Predictions of a model fitted to DFT for real and hypothetical materials:

With an ML model of the study of adsorption in HSE06+D4 (starting from r2SCAN's structures), we obtain for the (121) surface of LaInO3 in Pnma an E_ads of CO (HSE06+D4) of -0.7 eV. With ML-r2SCAN+rVV10 with HSE06 band edges, we obtain for I4̄2d cadmium germanium arsenide (100) grown on Fd3̄m silicon(110), lattice match 2 a valence band discontinuity ΔEv (positive if higher in the film) of 0.2 eV.